Output of a DFT surrogate for known or invented materials

| formula | functional | unrelaxed work of separation [J/m²] |
|---|---|---|
| Mg(0001)–single-layer BiOCl interface | ML-r²SCAN+rVV10 | 0.33 |
| Zn(0001)–single-layer MoSe2 interface | ML-r²SCAN+rVV10 | 0.46 |
| Sb(0001)–single-layer PtTe2 interface | ML-r²SCAN+rVV10 | 0.31 |
| monolayer MoSe2 on RuAl(110) | ML-r²SCAN+rVV10 | 1.36 |